Ca3GePd2Sn (space group Pmm2, #25)
functional: ML-DFT-r2SCAN
Young's modulus: 65 GPa

La6Pd2Zn (space group P-31m)
functional: ML-DFT-r2SCAN
states at Fermi level: 1.00 per eV per atom

GeTe23S11O80(SO4) (space group P1)
functional: ML-r2SCAN+rVV10
volume: 13.6 Å³ per atom

I6K2O18Zr (space group R-3, #148), at 300 K
functional: ML-DFT-r2SCAN
frequency below which heat is carried (90%): 191 cm-1